Machine-learning estimates, not calculations

| Crystal | Symmetry | System | Method | Remark | Result |
|---|---|---|---|---|---|
| monoclinic HfO2 | - | P on O's site next to Sr on Hf's site | ML-estimated HSE06 | shallow levels aren't counted | E(+5/+3) − E_VBM 1.34 eV |
| 4H-SiC | - | nearest-neighbour configuration of substitutional La on the C site and the K interstitial | ML-estimated HSE06 | shallow levels aren't counted | energy of the +2/+1 transition above the valence band top 1.1 eV |
| theta-Al2O3 | C2/m | Ba occupying one Al site with Si on the Al sublattice as its nearest neighbour | surrogate HSE06 | shallow levels aren't counted | +2/+1 level relative to the VBM 0.66 eV |
| wurtzite AlN | P63mc | Be on the Al site next to Cd in place of one Al atom | estimated HSE06 | shallow levels aren't counted | ε(+1/0) − E_V 0.22 eV |